A fitted model's guesses for known or invented materials (not first-principles results)

rhombohedral ZnCdS2 (R3m, rhombohedral) was studied in ML-r2SCAN+rVV10, where its average sound velocity equals 2.57 km/s. Within ML-r²SCAN, tetragonal InNi3Te2 (I4/mmm, tetragonal) is found to have an average sound velocity of 2.40 km/s. orthorhombic Sc4P3Se (Cmmm, orthorhombic) was studied in ML-r²SCAN, where its average sound velocity equals 4.75 km/s. Within ML-r²SCAN, hexagonal Al3RuZr3Si2 (P-62m, hexagonal) is found to have an average sound velocity of 4.24 km/s. C10H9BrO5 (P-1) was studied in ML-r2SCAN+rVV10, where its average sound velocity equals 2.06 km/s. Within ML-r2SCAN+rVV10, orthorhombic Bi4Rh2Sc3 (Cmmm, orthorhombic) is found to have an average sound velocity of 1.83 km/s. Zr3Co2Ru (Cmmm) was studied in ML-r²SCAN, where its average sound velocity equals 3.34 km/s. monoclinic Zr5YN4 (C2/m, monoclinic) was studied in ML-r²SCAN, where its average sound velocity equals 4.39 km/s. orthorhombic CaLiSb (Pnma, orthorhombic) was studied in ML-r2SCAN+rVV10, where its average sound velocity equals 3.17 km/s. Within ML-r²SCAN, MgZrRhZn (F-43m) is found to have an average sound velocity of 2.81 km/s. Within ML-r²SCAN, monoclinic Al2Se2S (C2/m, monoclinic) is found to have an average sound velocity of 2.52 km/s. tetragonal NpFSe (P4/nmm, tetragonal) was studied in ML-r²SCAN, where its average sound velocity equals 2.43 km/s. orthorhombic V3Te2Pd3Rh15 (Cmmm, orthorhombic) was studied in ML-r²SCAN, where its average sound velocity equals 3.25 km/s. Within ML-r2SCAN+U, monoclinic Ru2Fe6VBa3O18 (P21/c, monoclinic) is found to have an average sound velocity of 3.49 km/s. Within ML-r²SCAN, RbAlH4 (Pnma) is found to have an average sound velocity of 1.97 km/s. Within ML-r2SCAN+rVV10, monoclinic VNbSe4 (P2/m, monoclinic) is found to have an average sound velocity of 2.16 km/s. monoclinic Ga2Sc3Sr2PN8 (P21, monoclinic) was studied in ML-r²SCAN, where its average sound velocity equals 4.56 km/s. tetragonal SbTaNbAu (P4mm, tetragonal) was studied in ML-r²SCAN, where its average sound velocity equals 2.02 km/s. Within ML-r²SCAN, MgMn4Cu14Au (Fmm2) is found to have an average sound velocity of 2.73 km/s. tetragonal Al2CuIr2NiZn2 (P-4m2, tetragonal) was studied in ML-r²SCAN, where its average sound velocity equals 2.62 km/s. Within ML-r²SCAN, tetragonal Rh4La2SP3 (P-4m2, tetragonal) is found to have an average sound velocity of 3.21 km/s. cubic Ir2Sc6O (Fm-3m, cubic) was studied in ML-r²SCAN, where its average sound velocity equals 2.45 km/s. Within ML-r2SCAN+U, Zn3Fe2Bi5Ru3O23 (P42nm) is found to have an average sound velocity of 3.36 km/s. Within ML-r2SCAN+U, MnO(SbO4) (C2/c) is found to have an average sound velocity of 3.38 km/s.